Estimates, from a fitted model

Columns: ML-estimated bandgap [electron volts]; ML-estimated Debye temperature θ_D [K]; ML-estimated thermal conductivity k [W/m·K]; ML-estimated atomic volume [Å³]
Ag0.97Tl0.03Se is 0.77 152 0.52 22.8
NbSe2F is 1.1 214 2.49 21.4
HgCl0.8Br0.2 is 3.1 114 0.448 27.8
Sn0.99In0.02Ga0.02Se is 0.8 194 1.23 27.2
Cu1.92O0.78C0.009N0.291 is 2.1 240 3.03 12.84
Ca5ZnO6 is 5.6 568 4.60 13.19
As0.99Sb0.01PPd is 0.48 363 9.6 17.74
Ir2WO5 is 1.1 335 12.1 11.45
KPr2AgS4 is 2.1 246 1.40 25.5
Zn0.82Mn0.18O is 3.2 400 10.3 12.25
N0.5Sb0.5 is 1.4 305 12.1 16.86
Cu2Sn0.68Si0.32S3 is 1.4 303 1.76 19.36
CsCd0.94Zn0.06Cl3 is 4.8 211 1.01 28.8
CsSnBr0.6Cl2.4 is 2.5 159 0.63 34.9
Tl2BaSnTe4 is 0.77 127 0.409 34.8
In2GeSe3 is 1.3 187 1.11 26.1
As4N3Cl11 is 3.8 154 1.02 26.4
Cs5RbGdIn2Cl15 is 4.7 152 0.53 33.3
Cs2Hg3S3O10 is 4.0 181 0.99 18.49
Ce2VCoO6 is 0.67 412 2.47 11.98
Ge4H6K2Li6O15 is 5.5 421 1.84 11.31
potassium triiodide is 1.7 97.0 0.58 44.0
Pb0.82Sn0.18Se is 0.05 176 1.23 28.5
Ge5Br6O3 is 3.1 154 1.14 26.3
K3Sc2P3O12 is 5.7 547 3.07 13.48
Hg7.35Ba0.15As4Br6 is 1.8 128 0.439 28.1
Sb7.92V0.08I2O11 is 2.3 211 1.48 19.72
Cd0.18Hg0.82Se is 0.53 153 0.80 28.2
Na4Ga4Si19 is 0.9 447 7.8 20.2
BeSnAs2 is 1.2 347 11.1 21.8
Ba3Sb2SiTe8 is 0.63 153 0.410 35.7
GeH5CI2.8Br0.2N2 (space group Amm2) is 1.8 155 1.33 19.92